Surrogate-model predictions

According to ML-r2SCAN+rVV10, CuPd(110) on Ti2N(101) (anti-rutile structure) (remark: this method has passed no lab check, and failed one on pairs that react) has an interfacial cleavage energy of 3.47 J m-2. At the ML-r2SCAN+rVV10 level, ZnTe (110) [F4̄3m] with a LaAlO₃ (101̄4) [R3̄c] overlayer shows a work of separation (WoS) of 0.77 J m-2. According to ML-r2SCAN+rVV10, I4/mmm In(110) on Pnma NiSi(001) has a work of separation (WoS) of 1.85 J m-2. At the ML-r2SCAN+rVV10 level, P4/nmm LaCuOSe(102) on Fm-3m SrF2(110) shows a work of separation (WoS) of 0.72 J m-2. At the ML-r2SCAN+rVV10 level, In (101) [I4/mmm] with a Ta₂Ni (101) [I4/mcm] overlayer shows a work of separation (WoS) of 3 J m-2. According to ML-r2SCAN+rVV10, LaRu₂ (100) [Fd3̄m] with a LaGa₂ (101̄2) [P6/mmm] overlayer has a work of separation (WoS) of 2.61 J m-2. According to ML-r2SCAN+rVV10, Sr₃SnO (100) [Pm3̄m] with a Pb (111) [Fm3̄m] overlayer has a work of separation (WoS) of 1.16 J m-2. At the ML-r2SCAN+rVV10 level, the BeO (101̄0)–Rh (111) interface (remark: this method failed a lab check: a work of adhesion's change between two substrates) shows an interfacial cleavage energy of 0.95 J m-2.